Estimated by a model fitted to DFT

Fm-3m Al(110) on P-3m1 La2O3(0001) was studied in ML-r2SCAN+rVV10 (remark: this method failed a lab check: work of separation), where its ideal work of separation equals 1.06 J m⁻².
Ti(0001) in contact with OsO2(110) was studied in ML-r2SCAN+rVV10 (remark: this method has passed no lab check, and failed one on pairs that react), where its ideal work of separation equals 6.44 J m⁻².
rutile RuO2(110) grown on orthorhombic TcP3(100) was studied in ML-r2SCAN+rVV10 (remark: this method failed a lab check: work of separation), where its ideal work of separation equals 1.91 J m⁻².
Within ML-r2SCAN+rVV10, R-3m CuCrO2(1-102) on Fm-3m SrO(100) is found to have an ideal work of separation of 0.72 J m⁻².
bcc W(110) grown on orthorhombic CaZrO3(100) was studied in ML-r2SCAN+rVV10 (remark: this method failed a lab check: work of separation), where its ideal work of separation equals 2.21 J m⁻².
tetragonal ZnGa2Se4(100) grown on trigonal BaSb2O6(10-12) was studied in ML-r2SCAN+rVV10, where its ideal work of separation equals 0.69 J m⁻².
Within ML-r2SCAN+rVV10, cubic RuAl(110) grown on cubic HoTe(100) is found to have an ideal work of separation of 2.17 J m⁻².
Within ML-r2SCAN+rVV10, Fm-3m Ag(110) on R-3m KErS2(10-14) (remark: this method failed a lab check: work of separation) is found to have an ideal work of separation of 0.95 J m⁻².
Fm-3m Al(100) on P-3m1 CaCd2Sb2(10-11) was studied in ML-r2SCAN+rVV10 (remark: this method failed a lab check: work of separation), where its ideal work of separation equals 0.76 J m⁻².
Within ML-r2SCAN+rVV10, Ce(111) in contact with V2C(110) (remark: this method has passed no lab check, and failed one on pairs that react) is found to have an ideal work of separation of 3.31 J m⁻².
Within ML-r2SCAN+rVV10, P63/mmc Cd(10-11) on Im-3m Fe(110) is found to have an ideal work of separation of 2.71 J m⁻².
Pt(001) in contact with baddeleyite-type ZrO2(111) was studied in ML-r2SCAN+rVV10 (remark: this method failed a lab check: a work of adhesion's change between two substrates), where its ideal work of separation equals 1.34 J m⁻².
orthorhombic Fe3Al2Si4(001) grown on rhombohedral HgIn(10-14) was studied in ML-r2SCAN+rVV10, where its ideal work of separation equals 2.13 J m⁻².
Fm-3m Ac(111) on P63/mmc Mg(0001) was studied in ML-r2SCAN+rVV10, where its ideal work of separation equals 1.43 J m⁻².
cubic AgBr(100) grown on α-SrTa2O6(100) was studied in ML-r2SCAN+rVV10, where its ideal work of separation equals 0.53 J m⁻².
Al(111) in contact with NiSi(111) was studied in ML-r2SCAN+rVV10 (remark: this method has passed no lab check, and failed one on pairs that react), where its ideal work of separation equals 2.67 J m⁻².